Q: What does ML-r²SCAN give for amorphous Ge41S37Te22 (remark: a learned potential made the glass)?
A: The static dielectric constant is 15.2.

Q: What does ML-r²SCAN give for glassy (La2O3)0.79(Lu2O3)0.21 (remark: a learned potential made the glass)?
A: The static dielectric constant is 24.0.

Q: What does ML-r²SCAN give for amorphous Ge25Sn10Te35Se30 (remark: a learned potential made the glass)?
A: The static dielectric constant is 23.0.

Task: estimate the ML-r²SCAN result for glassy (HfO2)0.9(ZrO2)0.1 (remark: a learned potential made the glass).
Answer: static dielectric constant 19.8

Q: What does ML-r²SCAN give for amorphous Si69Ti31 oxide (remark: a learned potential made the glass)?
A: The static dielectric constant is 6.24.

Q: What does ML-r²SCAN give for glassy (La2O3)0.274(SiO2)0.306(GeO2)0.293(ZrO2)0.127 (remark: a learned potential made the glass)?
A: The static dielectric constant is 15.1.

Task: estimate the ML-r²SCAN result for amorphous Y86N9Bi5 oxide (remark: a learned potential made the glass).
Answer: static dielectric constant 19.1

Task: estimate the ML-r²SCAN result for glassy Si0.86Mg0.14O0.622N0.825 (remark: a learned potential made the glass).
Answer: static dielectric constant 7.5

Q: What does ML-r²SCAN give for glassy B70C15N4H11 (at.%, density 2.634 g/cm³) (remark: a learned potential made the glass)?
A: The static dielectric constant is 14.9.

Task: estimate the ML-r²SCAN result for glassy Al0.77Si0.23O1.256N0.239 (remark: a learned potential made the glass).
Answer: static dielectric constant 8.1

Q: What does ML-r²SCAN give for amorphous B43Al41S16 oxide (remark: a learned potential made the glass)?
A: The static dielectric constant is 4.89.

Q: What does ML-r²SCAN give for glassy Si51C24N12H13 (at.%, density 2.386 g/cm³) (remark: a learned potential made the glass)?
A: The static dielectric constant is 11.2.